Estimated by a model fitted to DFT

{"compound": "Im-3m Fe(110) on Cmcm ScGe2(021)", "method": "ML-predicted r2SCAN+rVV10", "work of separation [J/m²]": 3.2}
{"compound": "Fm-3m BaF2(110) on Fm-3m MnS(100)", "method": "ML-predicted r2SCAN+rVV10", "work of separation [J/m²]": 0.6}
{"compound": "rutile-type IrO2 (100) with an orthorhombic RuB2 (110) overlayer", "method": "ML-predicted r2SCAN+rVV10", "work of separation [J/m²]": 3.5}
{"compound": "cubic RuSi (100) with a TiO2 (100) (P42/mnm) overlayer", "method": "ML-predicted r2SCAN+rVV10", "work of separation [J/m²]": 0.9}
{"compound": "trigonal Ta2C (01-11) with a face-centered cubic Pt (100) overlayer", "method": "ML-predicted r2SCAN+rVV10", "work of separation [J/m²]": 5.2}
{"compound": "rutile-type RuO2 (100) with a tetragonal TaRu (111) overlayer", "method": "ML-predicted r2SCAN+rVV10", "work of separation [J/m²]": 4.1}
{"compound": "rhombohedral Bi2Se3 (0001) with an ε-GaSe (0001) overlayer", "method": "ML-predicted r2SCAN+rVV10", "work of separation [J/m²]": 0.2}
{"compound": "CuAu-I-type MnPt (001) with a cubic ZrRh3 (111) overlayer", "method": "ML-predicted r2SCAN+rVV10", "work of separation [J/m²]": 4.2}
{"compound": "SiC (110) (F-43m) with an orthorhombic V3B4 (001) overlayer", "method": "ML-predicted r2SCAN+rVV10", "remark": "this method failed a lab check: work of separation", "work of separation [J/m²]": 4.5}
{"compound": "orthorhombic SrCaSi (001) with an orthorhombic AlGaN2 (010) [wurtzite (10-10)] overlayer", "method": "ML-predicted r2SCAN+rVV10", "work of separation [J/m²]": 1.5}
{"compound": "t-HfO2 (100) with a trigonal Rb2PtC2 (10-10) overlayer", "method": "ML-predicted r2SCAN+rVV10", "work of separation [J/m²]": 0.5}
{"compound": "cubic PbTe (110) with a chalcopyrite AgInTe2 (110) overlayer", "method": "ML-predicted r2SCAN+rVV10", "work of separation [J/m²]": 0.7}
{"compound": "cubic CaS (100) with a full-Heusler Co2FeSi (110) overlayer", "method": "ML-predicted r2SCAN+rVV10", "remark": "this method failed a lab check: work of separation", "work of separation [J/m²]": 1.1}
{"compound": "orthorhombic PtO2 (110) with a cubic CdTe (100) overlayer", "method": "ML-predicted r2SCAN+rVV10", "work of separation [J/m²]": 1.7}
{"compound": "pyrochlore Gd2Ti2O7 (100) with a tetragonal AgYTe2 (001) overlayer", "method": "ML-predicted r2SCAN+rVV10", "work of separation [J/m²]": 1}
{"compound": "Pbam Ti9Se2(010) on I4/mcm Fe2B(101)", "method": "ML-predicted r2SCAN+rVV10", "work of separation [J/m²]": 3.2}